Output of a DFT surrogate for real and hypothetical materials (not first-principles results).

ML-r2SCAN+rVV10 run on P-6m2 MoP(10-10) on P42/mnm MgTa2O6(100) (remark: this method failed a lab check) finished: work of separation = 0.64 J/m²